Crystal, Space group, Functional, Remark, ω_max(Γ) [cm^-1]
monoclinic Hf3 N6 Y2, "C2/m, #12", ML-DFT-r2SCAN, without LO-TO splitting, 684
tetragonal Ba2 Mo1 O5, "I4mm, #107", ML-DFT-r2SCAN, without LO-TO splitting, 891
Y3BeIrS7, P63, ML-DFT-r2SCAN, without LO-TO splitting, 535
SbSiSe, R32, ML-r2SCAN+rVV10, without LO-TO splitting, 462
orthorhombic As2 Ca2 Zn1, "Cmc21, #36", ML-r2SCAN+rVV10, without LO-TO splitting, 256
Ca5V3O12Cl apatite, -, ML-r2SCANh, without LO-TO splitting, 942
SrRu2O4, I41/amd, ML-r2SCAN0, without LO-TO splitting, 664
monoclinic Cr2 Rh3 Sr6 Zn10, "P2/m, #10", ML-DFT-r2SCAN, without LO-TO splitting, 251
MnRuIrAl, F-43m, ML-DFT-r2SCAN, without LO-TO splitting, 315
triclinic B1 Bi1 Cl2 F4 In4 O6, "P-1, #2", ML-DFT-HSE06, without LO-TO splitting, 1250
triclinic Ca2 O9 Si3 Sr1, "P-1, #2", ML-DFT-r2SCAN, without LO-TO splitting, 1080
RbIn2Ni3PdF18, C2, ML-r2SCAN+U, without LO-TO splitting, 590
orthorhombic O3 Rb2 V1, "Cmce, #64", ML-DFT-HSE06, without LO-TO splitting, 895
Ni3W2O8(TeO3), C2/m, ML-r2SCAN+U, without LO-TO splitting, 965
monoclinic Br1 Cl6 Rb1, "C2/m, #12", ML-r2SCAN+rVV10, without LO-TO splitting, 336
rhombohedral Ca1 Ga2 N2, "R-3m, #166", ML-DFT-r2SCAN, without LO-TO splitting, 566
cubic Al1 Ga3 P4, "P-43m, #215", ML-r2SCANh, without LO-TO splitting, 437
double perovskite LiLa2RuO6, -, ML-DFT-r2SCAN, without LO-TO splitting, 685
monoclinic B1 Ga1 Na2 O4, "P21/c, #14", ML-DFT-r2SCAN, without LO-TO splitting, 1152
monoclinic Br1 Ge1 K1, "P21/m, #11", ML-r2SCAN+rVV10, without LO-TO splitting, 214
Zn6Co4C15S15, Immm, ML-DFT-r2SCAN, without LO-TO splitting, 1757
hexagonal In1 K1 S2, "P63/mmc, #194", ML-DFT-r2SCAN, without LO-TO splitting, 300
orthorhombic B2 Pr1 Ru2, "Fddd, #70", ML-DFT-r2SCAN, without LO-TO splitting, 747
triclinic ZnGeF6 (zinc hexafluorogermanate), "P-1, #2", ML-r2SCAN+U, without LO-TO splitting, 663